# A fitted model's guesses for real and hypothetical materials (not simulated directly)

We ran ML-DFT (r2SCAN) on Co4Ga10VCa7 in No. 115 and found that its width of the magnon spectrum is 220 meV.